Surrogate-model predictions

Calculations on the 1NN complex of substitutional Ge on the Si site with an extra Cr atom between lattice sites in α-quartz SiO2 with ML-estimated HSE06 (remark: shallow levels aren't counted) yield a +2/+1 level, VBM-referenced of 2.21 eV.
With ML-HSE06, we obtain for Al substituting for Ge immediately neighbouring Na substituting for Ge in quartz-type GeO2 (remark: shallow levels aren't counted) a +1/0 ionization level above the VBM of 1.48 eV.
With surrogate HSE06, we obtain for an Al_Ce substitution next to an extra, interstitial H atom in ceria (CeO2) in Fm-3m (remark: shallow levels aren't counted) a position of the +2/0 level above the VBM of 0.74 eV.
Calculations on Sc on Ti's site next to Sc on Ti's site in anatase TiO2 with ML-estimated HSE06 (remark: shallow levels aren't counted) yield a transition level above valence band (0/-2) of 1.15 eV.
Calculations on an extra Ni atom between lattice sites and substitutional Pd on the Si site side by side in silicon with ML-HSE06 (remark: shallow levels aren't counted) yield a E(0/-1) − E_VBM of 0.83 eV.
With ML-HSE06, we obtain for Sn on C's site next to interstitial Li in 3C-SiC in F-43m (remark: shallow levels aren't counted) a ε(+2/+1) − E_V of 0.25 eV.
Calculations on the Co_i-Cu_i pair in α-Al2O3 with surrogate HSE06 (remark: shallow levels aren't counted) yield a +6/+5 level relative to the VBM of 0.06 eV.
With ML-predicted HSE06, we obtain for Cl on N's site next to Nb on B's site in bulk hexagonal BN (remark: shallow levels aren't counted) an energy of the +1/0 transition above the valence band top of 3.71 eV.
Calculations on iron in place of one hafnium atom paired with a nickel atom at an interstitial site in HfO2 in Pca21 with ML-estimated HSE06 (remark: shallow levels aren't counted) yield a +3/+2 thermodynamic level (from VBM) of 1.14 eV.
Calculations on an extra F atom between lattice sites directly beside a single Hf atom replacing Ti in tetragonal SrTiO3 in I4/mcm with ML-estimated HSE06 (remark: shallow levels aren't counted) yield a transition level for 0/-1 relative to the VBM of 0.69 eV.
Calculations on Sb on C's site next to interstitial Na in diamond with ML-predicted HSE06 (remark: shallow levels aren't counted) yield a +2/0 level relative to the VBM of 4.32 eV.
With ML-HSE06, we obtain for a single Ti atom replacing Ga adjacent to substitutional B on the Ga site in wurtzite GaN (remark: shallow levels aren't counted) a transition level above valence band (+1/0) of 2.8 eV.